Values estimated by a neural network (not first-principles results)

hexagonal V2AlC(0001)/CuAu-type NbIr(100) interface, fit 3; ML-r2SCAN+rVV10 (remark: this method failed a lab check); ideal work of separation (W_sep) 5.52 J m-2
K2UCl4F2 [P-1, No. 2]; ML-r2SCAN+U; bulk modulus B 16.7 GPa
a-HfO2 with a crystalline Ti3Tl overlayer; ML-r²SCAN (remark: a learned potential made the glass; this method failed a lab check); EWF 3.68 eV
amorphous Si80B20 oxynitride with 61% N; ML-r2SCAN with HSE06's shift (remark: a learned potential made the glass; this method failed a lab check); predicted Tauc gap energy E_T 4.84 eV
Ta2NbCSe3(001) surface [Pm, No. 6]; ML-r²SCAN; electron work function 5.28 eV
P42/mnm MgF2(110) on Cmcm BaPdS2(010); ML-r2SCAN+rVV10 (remark: this method failed a lab check); ideal work of separation (W_sep) 0.49 J m-2
Pr3ZrSb5(10-10) surface [P63/mcm, No. 193]; ML-RPBE; E_ad of H using RPBE -0.03 eV
SIrZn [P-62m, No. 189]; ML-r²SCAN; bulk resistivity at room temperature 66 μΩ cm